Surrogate-model predictions

ML-HSE06 predicts that the Ba_Ge-P_Ge pair in rutile GeO2 has a binding energy (positive if they attract) (Ba_Ge(-1) + P_Ge(+1) → Ba_Ge–P_Ge(0)) of 1.31 eV.